Estimates, from a fitted model

For each compound: ML-estimated band gap [eV]; ML-estimated low-frequency dielectric constant; ML-estimated CTE [10⁻⁶/K]; ML-estimated hardness H [GPa]; ML-estimated melting point [K]
Nb<sub>2</sub>ZnS<sub>6</sub>: 1.16 20.5 12.2 2.6 1368
SmDy<sub>3</sub>Tl<sub>2</sub>Hg<sub>3</sub>S<sub>10</sub>: 2.21 20.1 10.7 1.7 1282
CsAs<sub>0.08</sub>In<sub>0.92</sub>Se<sub>2</sub>: 2.39 9.0 22.8 1.0 1035
Zn<sub>2.73</sub>Al<sub>0.162</sub>Au<sub>0.018</sub>N<sub>2</sub>: 1.76 14.0 11.6 7.1 1566
Cs<sub>3</sub>Bi<sub>0.73</sub>Sb<sub>1.27</sub>Br<sub>9</sub>: 2.40 13.5 34.1 0.57 931
Cu<sub>0.6</sub>Ba<sub>1.4</sub>SnO<sub>2</sub>: 1.24 19.3 15.3 4.0 1363
CsSn<sub>0.82</sub>Ge<sub>0.18</sub>Br<sub>3</sub> [Pm-3m, cubic]: 1.85 27.1 27.8 0.62 739
Fe<sub>2</sub>GeSe<sub>4</sub> [Pnma, orthorhombic]: 0.57 15.2 14.2 2.4 1148
RbNaMoO<sub>4</sub>: 4.54 6.1 28.8 2.1 1069
Co<sub>2</sub>Fe(PO<sub>4</sub>)<sub>2</sub>: 3.20 7.7 8.7 6.0 1308
ZnFeSSe: 1.62 10.7 9.2 2.4 1479
KEuSnS4: 1.51 10.6 18.3 1.7 1122
Sn<sub>2</sub>BeS<sub>4</sub>Au<sub>4</sub> [Ibam, orthorhombic]: 1.25 17.7 12.7 2.5 987
Cu2.07Zn1.06Ge0.817Sn0.043Si0.1Se4: 1.42 11.8 9.6 3.1 1141
V<sub>2.97</sub>Ti<sub>0.03</sub>O<sub>4</sub>: 0.31 16.6 12.0 13 2146
Ti0.9In0.1S2: 0.65 68 16.2 1.9 1354
Zr<sub>0.85</sub>Mo<sub>0.15</sub>W<sub>2</sub>O<sub>8</sub>: 3.78 12.2 -9.0 5.1 1709
In<sub>1.4</sub>Cu<sub>0.6</sub>Se<sub>2.5</sub>: 1.05 11.5 9.0 2.1 1208
CsPbBr<sub>0.97</sub>Cl<sub>2.03</sub>: 2.71 26.0 28.0 0.45 794
AlTe0.97S0.03I7 [Pc]: 1.79 6.7 31.0 0.77 474
Rb<sub>9</sub>Au<sub>10</sub>Cl<sub>25</sub>: 1.82 10.0 35.8 0.8 661
Ba<sub>0.24</sub>Sr<sub>3.76</sub>PdZr<sub>3</sub>O<sub>12</sub>: 2.65 25.8 8.3 10 2291
NbCu<sub>2</sub>AuO<sub>6</sub>: 1.88 13.7 7.2 6.3 1328
PbTiS<sub>3</sub>: 0.91 48.2 14.1 1.3 1237
Dy<sub>0.1</sub>Y<sub>0.9</sub>VO<sub>3</sub>: 1.59 15.3 10.1 13 2437
Y0.9La0.1PS4: 3.09 10.1 11.2 2.5 1263
MgOSZn: 3.93 8.0 6.8 3.8 1796
Y<sub>1.6</sub>Tm<sub>0.4</sub>Co<sub>2</sub>Se<sub>2</sub>S<sub>3</sub>: 0.75 15.9 10.9 3.2 1467
RbCa(GdO2)3: 5.12 18.2 12.0 6.8 2218
MgLi<sub>2</sub>GeS<sub>4</sub>: 3.43 7.3 9.6 2.7 1183
La2BaTe4: 1.48 16.9 14.0 1.8 1715
Ag<sub>2</sub>Sn<sub>0.03</sub>Ge<sub>0.97</sub>S<sub>3</sub>: 1.96 10.1 8.0 1.7 966